Machine-learning estimates, not calculations

We ran ML-estimated r²SCAN+rVV10 on the orthorhombic Y4C5 (010)/cubic copper (100) interface and found that its work of separation W_sep is 2.56 J m⁻².
When the hexagonal titanium (10-11)/trigonal zirconium ditelluride (0001) interface is calculated with ML-estimated r²SCAN+rVV10, the work of separation W_sep is 1.95 J m⁻².
When the orthorhombic titanium monoboride (001)/tetragonal zinc diphosphide (001) interface is calculated with ML-estimated r²SCAN+rVV10 (remark: this method failed a lab check: work of separation), the work of separation W_sep is 2.17 J m⁻².
When the tetragonal copper aluminum ditelluride (110)/orthorhombic rhodium(III) sulfide (001) interface is calculated with ML-estimated r²SCAN+rVV10, the work of separation W_sep is 1.2 J m⁻².
When Im-3m W(110) on C2/m In2Si2O7(010) is calculated with ML-estimated r²SCAN+rVV10 (remark: this method failed a lab check: work of separation), the work of separation W_sep is 2.33 J m⁻².
We ran ML-estimated r²SCAN+rVV10 on R-3m Bi(0001) on P3121 BaZnO2(10-10) (remark: this method failed a lab check: work of separation) and found that its work of separation W_sep is 0.47 J m⁻².
We ran ML-estimated r²SCAN+rVV10 on Ga(010) on Li3PO4(010) (lithiophosphate structure) (remark: this method failed a lab check: a work of adhesion's change between two substrates) and found that its work of separation W_sep is 0.37 J m⁻².
When the orthorhombic Sr3As4 (110)/orthorhombic silicon diselenide (010) interface is calculated with ML-estimated r²SCAN+rVV10, the work of separation W_sep is 0.39 J m⁻².
We ran ML-estimated r²SCAN+rVV10 on lead (111) on lanthanum indate (001) (orthorhombic perovskite structure) (remark: this method failed a lab check: a work of adhesion's change between two substrates) and found that its work of separation W_sep is 0.73 J m⁻².
When the cubic silver (111)/orthorhombic cadmium diphosphide (110) interface is calculated with ML-estimated r²SCAN+rVV10 (remark: this method failed a lab check: work of separation), the work of separation W_sep is 1.1 J m⁻².
When the orthorhombic YGe3 (001)/cubic magnesium oxide (100) interface is calculated with ML-estimated r²SCAN+rVV10 (remark: this method failed a lab check: work of separation), the work of separation W_sep is 0.72 J m⁻².
When the cubic titanium nitride (100)/cubic tantalum carbide (100) interface is calculated with ML-estimated r²SCAN+rVV10, the work of separation W_sep is 1.3 J m⁻².
When the tetragonal tetrapalladium sulfide (001)/cubic carbon (100) interface is calculated with ML-estimated r²SCAN+rVV10 (remark: this method failed a lab check: work of separation), the work of separation W_sep is 3.36 J m⁻².
When the trigonal Sb2Te (0001)/hexagonal BaAg5 (10-10) interface is calculated with ML-estimated r²SCAN+rVV10, the work of separation W_sep is 1.16 J m⁻².
When the orthorhombic BaSiN2 (010)/rhombohedral SrCeN2 (10-14) interface is calculated with ML-estimated r²SCAN+rVV10, the work of separation W_sep is 0.65 J m⁻².
We ran ML-estimated r²SCAN+rVV10 on AgMg (110) on B-terminated magnesium diboride (0001) (aluminium diboride structure) (remark: this method has passed no lab check, and failed one on pairs that react) and found that its work of separation W_sep is 3.33 J m⁻².
When lithium (110) on rhodium silicide (001) (FeSi structure) is calculated with ML-estimated r²SCAN+rVV10 (remark: this method has passed no lab check, and failed one on pairs that react), the work of separation W_sep is 2.27 J m⁻².
When the cubic zinc telluride (110)/cubic cobalt chromite (110) interface is calculated with ML-estimated r²SCAN+rVV10, the work of separation W_sep is 1.13 J m⁻².
When the cubic potassium chloride (110)/cubic zinc selenide (110) interface is calculated with ML-estimated r²SCAN+rVV10, the work of separation W_sep is 0.31 J m⁻².
When the rhombohedral PdCoO2 (0001)/cubic SrHg (100) interface is calculated with ML-estimated r²SCAN+rVV10, the work of separation W_sep is 4.61 J m⁻².
When P6/mmm MgB2(0001) on I4/mcm Co2B(110) is calculated with ML-estimated r²SCAN+rVV10, the work of separation W_sep is 5.31 J m⁻².
We ran ML-estimated r²SCAN+rVV10 on lead (001) on yttrium fluoride (111) (β-YF3 structure) (remark: this method failed a lab check: a work of adhesion's change between two substrates) and found that its work of separation W_sep is 0.31 J m⁻².
When the orthorhombic SRO (010)/tetragonal yttrium disilicide (001) interface is calculated with ML-estimated r²SCAN+rVV10, the work of separation W_sep is 3.16 J m⁻².
When the orthorhombic cobalt digermanide (110)/trigonal barium zincate (01-12) interface is calculated with ML-estimated r²SCAN+rVV10 (remark: this method failed a lab check: work of separation), the work of separation W_sep is 1.51 J m⁻².